compound & space group & functional & cell volume per atom [Å³ per atom] \\
\hline
SrBePt2Ga & I-4m2 & ML-r2SCAN & 18.4 \\